ML estimates for real and hypothetical materials (not simulated directly):

Within ML-r2SCAN, paired Cu-on-In and In-on-Cu antisites in Cu4InY (F-43m) (charge: 0) is found to have a site-exchange energy for two neighboring atoms of 1.23 eV.

Paired C-on-N and N-on-C antisites in Ac10C9N30Si6 (P1) (charge: 0) was studied in ML-r2SCAN, where its site-exchange energy for two neighboring atoms equals 1.43 eV.

Within ML-r2SCAN, Pu and S on each other's sites in Ba3Pu2O5S2 (I4/mmm) (charge: 0) is found to have a site-exchange energy for two neighboring atoms of 7.40 eV.

Paired Mo-on-Sr and Sr-on-Mo antisites in Ba2MoO6Sr (Fm-3m) (charge: 0) was studied in ML-r2SCAN, where its site-exchange energy for two neighboring atoms equals 2.73 eV.

Paired Ta-on-Sn and Sn-on-Ta antisites in O4SnTa (I41md) (charge: 0) was studied in ML-r²SCAN+U, where its site-exchange energy for two neighboring atoms equals -0.43 eV.

Paired Cu-on-In and In-on-Cu antisites in Cr4CuInPt8 (F-43m) (charge: 0) was studied in ML-r2SCAN, where its site-exchange energy for two neighboring atoms equals 0.01 eV.

Paired Al-on-Mo and Mo-on-Al antisites in Al3MoO6 (R3) (charge: 0) was studied in ML-r2SCAN, where its site-exchange energy for two neighboring atoms equals 1.37 eV.

Paired Rh-on-Mg and Mg-on-Rh antisites in Mg2O6RhV (Cmcm) (charge: 0) was studied in ML-r2SCAN, where its site-exchange energy for two neighboring atoms equals 1.32 eV.

Paired Pd-on-Pt and Pt-on-Pd antisites in PdPtSi (Pnma) (charge: 0) was studied in ML-r2SCAN, where its site-exchange energy for two neighboring atoms equals 0.48 eV.

Paired B-on-Ni and Ni-on-B antisites in As2BNi8 (C2/m) (charge: 0) was studied in ML-r2SCAN, where its site-exchange energy for two neighboring atoms equals 2.11 eV.

Paired Mn-on-Zr and Zr-on-Mn antisites in AsMnZr (Pnma) (charge: 0) was studied in ML-r2SCAN, where its site-exchange energy for two neighboring atoms equals 2.28 eV.

Within ML-r2SCAN, Hg and Y on each other's sites in Hg2YCu3O6 (P4/mmm) (charge: 0) is found to have a site-exchange energy for two neighboring atoms of 2.15 eV.

Paired Pd-on-Ca and Ca-on-Pd antisites in CaP4Pd2 (Fddd) (charge: 0) was studied in ML-r2SCAN, where its site-exchange energy for two neighboring atoms equals 2.68 eV.

Within ML-r²SCAN+U, paired Fe-on-Mg and Mg-on-Fe antisites in Fe2Hf3Mg2O12Sn (P21/c) (charge: 0) is found to have a site-exchange energy for two neighboring atoms of -0.08 eV.

Within ML-r2SCAN, paired C-on-O and O-on-C antisites in COY4 (P2/m) (charge: 0) is found to have a site-exchange energy for two neighboring atoms of -0.05 eV.

Paired B-on-Rh and Rh-on-B antisites in B2Rh13Sc3 (P6/mmm) (charge: 0) was studied in ML-r2SCAN, where its site-exchange energy for two neighboring atoms equals 1.97 eV.

Within ML-r2SCAN, paired Cu-on-Ni and Ni-on-Cu antisites in Cu3Ni (P4/mmm) (charge: 0) is found to have a site-exchange energy for two neighboring atoms of -0.08 eV.

Within ML-r2SCAN, Ti and Si on each other's sites in TiSi (Amm2) (charge: 0) is found to have a site-exchange energy for two neighboring atoms of 4.29 eV.

Al and Au on each other's sites in Fe6AlAu (P4/mmm) (charge: 0) was studied in ML-r2SCAN, where its site-exchange energy for two neighboring atoms equals -0.07 eV.

Paired In-on-Sc and Sc-on-In antisites in L21 InPt2Sc (charge: 0) was studied in ML-r2SCAN, where its site-exchange energy for two neighboring atoms equals 0.81 eV.

Within ML-r2SCAN, Fe and W on each other's sites in W2FeB2 (P4/mbm) (charge: 0) is found to have a site-exchange energy for two neighboring atoms of 1.43 eV.

Within ML-r2SCAN, paired Sn-on-Co and Co-on-Sn antisites in BaCo2Sn2 (I4/mmm) (charge: 0) is found to have a site-exchange energy for two neighboring atoms of 2.03 eV.

Ga and N on each other's sites in GaN (P63mc) (charge: 0) was studied in ML-r2SCAN, where its site-exchange energy for two neighboring atoms equals 13.83 eV.

Fe and Sc on each other's sites in Fe2ScO4 (I41/a) (charge: 0) was studied in ML-r2SCAN, where its site-exchange energy for two neighboring atoms equals 0.81 eV.

Paired Y-on-Cr and Cr-on-Y antisites in CrO6Y2 (P42/mnm) (charge: 0) was studied in ML-r2SCAN, where its site-exchange energy for two neighboring atoms equals 1.72 eV.

Within ML-r2SCAN, paired Hf-on-Ge and Ge-on-Hf antisites in GeHf3O8 (I-42m) (charge: 0) is found to have a site-exchange energy for two neighboring atoms of 0.98 eV.

Paired Ta-on-Sr and Sr-on-Ta antisites in O4SrTa3 (P4mm) (charge: 0) was studied in ML-r2SCAN, where its site-exchange energy for two neighboring atoms equals 5.90 eV.

Within ML-r2SCAN, paired Ir-on-Sn and Sn-on-Ir antisites in IrO16Sn7 (Immm) (charge: 0) is found to have a site-exchange energy for two neighboring atoms of -0.10 eV.

Within ML-r2SCAN, paired Sr-on-Ge and Ge-on-Sr antisites in GeSr (Cmcm) (charge: 0) is found to have a site-exchange energy for two neighboring atoms of 4.89 eV.

Within ML-r2SCAN, paired Pt-on-La and La-on-Pt antisites in C4La3Pt (Immm) (charge: 0) is found to have a site-exchange energy for two neighboring atoms of 5.57 eV.

Paired Rh-on-Ta and Ta-on-Rh antisites in CRhTa2 (P63/mmc) (charge: 0) was studied in ML-r2SCAN, where its site-exchange energy for two neighboring atoms equals 2.63 eV.

Within ML-r2SCAN, Cu and Eu on each other's sites in EuCu4P3 (P4/nmm) (charge: 0) is found to have a site-exchange energy for two neighboring atoms of 3.43 eV.